GaGe12Pt3Rh8 in P-3m1 by ML-r²SCAN → rms electron group velocity at EF 5.46 ×10⁵ m/s
Nd2Mg3CuIr2 in I4/mmm by ML-r²SCAN → atomization energy per atom 4.36 eV atom⁻¹
Al5AgGaSr in Imm2 by ML-r²SCAN → AU 0.282
BaAl2O7Sc2 in R32 by ML-HSE06 → birefringence 0.027
PdSeF6 in R-3 by ML-r²SCAN shifted to the HSE06 gap → index of refraction at 589 nm for light polarized perpendicular to the c-axis 2.00
GeWO4 in C2/m, temperature: 300 K by ML-r²SCAN+U → thermal diffusivity of the lattice 8.0 mm²/s
ZnMgBaF6 in Imma by ML-r²SCAN → binding energy of the electron polaron 210 meV
BiBr3 in C2/m by ML-r²SCAN+rVV10 → estimated Eg (direct) 3.14 eV
Ru3SrGe2 in P6_3/mmc by ML-r²SCAN → reflectance at 450 nm 47.4 %
NiCu3Ga2P2O12 in Pn-3, at 300 K by ML-r²SCAN → frequency at which the normalised accumulated lattice thermal conductivity reaches 50% 71.3 1/cm
Rb6Cr12In4O45 in P-1 by ML-r²SCAN → optical polarizability 63.4 Å³ per formula unit
Ir7Si in Fm-3m by ML-r²SCAN → reflectance at 450 nm 65.5 %
AlTiSc2N in P4/mmm by ML-r²SCAN → elastic tensor component C13 63 GPa
C13H8N2O5 in P-1 by ML-r²SCAN+rVV10 shifted to the HSE06 gap → real refractive index (589 nm) 1.99
CrCoMg30O32 in P4/mmm by ML-r²SCAN+U → gap to the next-higher conduction band in the same spin channel 0.31 eV
Y2Al3B6MoIr4 in P1 by ML-r²SCAN → lowest plasmon energy ħω_pl 20.0 eV
K2AgAl3F12 in R-3m by ML-r²SCAN → effective mass of holes in the a–b plane 31 m_0
ordered Mg0.5Zn0.5Te0.25Se0.75 in C2 by ML-r²SCAN+rVV10 → estimated Eg (direct) 2.37 eV
SrRb4F6 in R-3c by ML-r²SCAN+SOC → band gap Eg including spin-orbit coupling (r2SCAN) 6.47 eV
TeO3 in R3m by ML-r²SCAN shifted to the HSE06 gap → birefringence (λ = 589 nm) 0.049
La(SeO3)F in P21/c by ML-r²SCAN → Frohlich constant for electrons 6.1
I4_1/amd YVO4(110) on a P-3m1 SnSe2(0001) substrate by ML-r²SCAN+rVV10 → shortest interatomic distance across the interface 3.08 Å
P4/mmm NbIr(100) on a R-3m PdCoO2(0001) substrate by ML-r²SCAN+rVV10 → Φ(NbIr) − Φ(PdCoO2) -0.45 eV
PbNa2O2 in C2/c by ML-r²SCAN → minimum phonon thermal conductivity 0.598 W/(m K)
Ba2GaNaBr6 in R3 by ML-r²SCAN+rVV10 → energy separation between the two highest valence bands 1.023 eV
Y2CO in R-3m by ML-r²SCAN → Debye temperature θD from the average phonon frequency 544 K
GaTl2Ca3Cs3F18 in P312 by ML-r²SCAN shifted to the HSE06 gap → estimated onset–gap separation (E_onset − E_gap) 0.262 eV
BiCrInO6 in P4_2nm by ML-r²SCAN+U shifted to the HSE06 gap → estimated onset–gap separation (E_onset − E_gap) 0.090 eV
NaMg3H2V3O12 in C2/c by ML-r²SCAN → DOS effective mass m*_DOS (holes) 10.8 m_0
MgBaSr in I4mm by ML-r²SCAN → imaginary part of the dielectric constant due to interband transitions at 3 eV 5.00
Mg3CrTe6 in F-43m by ML-r²SCAN → magnitude of the spin polarisation of the Fermi-level density of states 70.0 %
GaCeVO6 in Pc by ML-r²SCAN+U → Poisson ratio 0.339